Machine-learning estimates, not calculations

ML-predicted DFT-HSE06 run on 2H-molybdenum disulphide (#194), pair made of tantalum at the molybdenum position and titanium at the molybdenum position finished: pair binding energy (isolated defects minus complex) for EF at the CBM = -1.01 eV
estimated DFT-HSE06 run on α-aluminum oxide (#167), pair made of tellurium at the oxygen position and titanium at the aluminum position finished: pair binding energy (isolated defects minus complex) for EF at the VBM = -0.92 eV
ML-DFT-HSE06 run on diamond-cubic Ge (Fd-3m), Sr on Ge's site next to Zn on Ge's site finished: pair binding energy (isolated defects minus complex) for neutral pair from neutral constituents = 1.56 eV
estimated DFT-HSE06 run on monoclinic hafnia (#14), pair made of aluminum at the hafnium position and cadmium at the hafnium position finished: pair binding energy (isolated defects minus complex) for Al_Hf^- + Cd_Hf^2- ⇌ (Al_Hf–Cd_Hf)^3- = -0.1 eV